Estimated by a model fitted to DFT

Compound, Symmetry, System, Theory, Remark, Result
C, Fd-3m, As on C's site next to interstitial O, ML-HSE06, -, binding energy of the complex formed via As_C(+1) + O_i(0) → As_C–O_i(+1) -0.16 eV
4H-SiC, -, one Te atom in place of a host Si atom and C at an interstitial site side by side, estimated HSE06, shallow levels aren't counted, ε(+1/0) above the valence band maximum 1.05 eV